| Compound | Functional | Remark | Formation energy [eV/atom] |
|---|---|---|---|
| a-Te0.65Ge0.25As0.1 | ML-r2SCAN+D3 | a learned potential made the glass | 0.08 |
| amorphous Si48Sr30Sc22 oxynitride with 33% N | ML-r2SCAN meta-GGA | a learned potential made the glass | -2.59 |
| amorphous As73Y18Ti9 oxynitride with 37% N | ML-r2SCAN meta-GGA | a learned potential made the glass | -1.68 |
| amorphous Si53Mg25Al11La11 oxide | ML-r2SCAN meta-GGA | a learned potential made the glass | -3.05 |
| amorphous silicon aluminum scandium oxynitride (Si0.48Al0.41Sc0.11O1.059N0.454) | ML-r2SCAN meta-GGA | a learned potential made the glass | -2.46 |
| amorphous magnesium silicon oxynitride (Mg0.67Si0.33O0.75N0.386) | ML-r2SCAN meta-GGA | a learned potential made the glass | -2.23 |
| a-Te0.43Se0.33Ge0.14Ga0.1 | ML-r2SCAN+D3 | a learned potential made the glass | -0.12 |
| amorphous silicon lanthanum titanium oxynitride (Si0.6La0.34Ti0.06O1.156N0.449) | ML-r2SCAN meta-GGA | a learned potential made the glass | -2.67 |
| a-S0.76Ge0.24 | ML-r2SCAN+D3 | a learned potential made the glass | -0.18 |
| a-Se0.59Ga0.17Sb0.13Si0.11 | ML-r2SCAN+D3 | a learned potential made the glass | -0.42 |
| a-Se0.87Te0.13 | ML-r2SCAN+D3 | a learned potential made the glass | 0.09 |
| amorphous silicon tantalum oxynitride (Si0.91Ta0.09O1.538N0.338) | ML-r2SCAN meta-GGA | a learned potential made the glass | -2.50 |